At the ML-HSE level, monoclinic MgZrN2 in C2/c shows an estimated electronic band gap of 1.93 eV.

According to ML-GW (G0W0 from r2SCAN), monoclinic Na3AlO3 in C2/m has an estimated electronic band gap of 6.17 eV.

According to ML-HSE, hexagonal Ba5Ga3 in P6_3/mcm has an estimated electronic band gap of 0.00 eV.

At the ML-HSE level, rhombohedral K6Rb3SeS2F9 in R-3 shows an estimated electronic band gap of 3.59 eV.

According to ML-HSE06+D3, Mg12Ga3O5 in Ia-3d has an estimated electronic band gap of 0.00 eV.

According to ML-HSE, Li3Be2V3Si2Os2 in P-4 has an estimated electronic band gap of 0.71 eV.

At the ML-HSE level, MgHg4S5 in P3m1 shows an estimated electronic band gap of 0.73 eV.

According to ML-HSE, monoclinic TiTeCl3F5 in Cm has an estimated electronic band gap of 4.48 eV.

According to ML-DD-RSH-CAM, scheelite-type NaDyW2O8 in I-4 (remark: 4f levels left out) has an estimated electronic band gap of 6.95 eV.

At the ML-HSE level, triclinic CoMn2O5 in P-1 shows an estimated electronic band gap of 2.01 eV.

At the ML-HSE level, orthorhombic SrMg2As2 in Fddd shows an estimated electronic band gap of 1.81 eV.

According to ML-HSE, monoclinic TiO(TeO4) in C2/c has an estimated electronic band gap of 3.67 eV.

At the ML-HSE level, orthorhombic Sr3HfGe3S4O23 in C222 shows an estimated electronic band gap of 5.89 eV.

At the ML-HSE level, cubic Fr2KInBr6 in Fm-3m shows an estimated electronic band gap of 3.68 eV.

At the ML-DD-r2SCANH with spin-orbit coupling level, triclinic La4SbO4I in P-1 shows an estimated electronic band gap of 1.83 eV.

At the ML-HSE level, monoclinic LaSbS3 in P2_1/m shows an estimated electronic band gap of 1.22 eV.